Estimates, from a fitted model

compound | ML-estimated average atomic volume [Å^3]
Zn3P2H10S4N2O12 is 11.03
SbAg3O4 is 14.04
Y0.25Lu0.75TiO3 (yttrium lutetium titanium oxide) is 11.56
Bi3AuO6 (bismuth gold oxide) is 15.38
CrMg (P4/nmm) is 17.49
La4Si2Se7S3 is 25.2
Tm2CdSi2 (thulium cadmium silicide) is 20.6
Si2Cr6O (P-62m) is 11.63